ML estimates for materials that may not exist (not simulated directly)

According to ML-r2SCAN, AlNb2N3 (R3m) has a predicted bandgap of 0.00 eV.